Properties predicted by machine learning for materials that may not exist (not simulated directly)

crystal; space group; functional; compression modulus [GPa]
AgCa₄Ba; P2₁/m; ML-DFT-r2SCAN; 16.4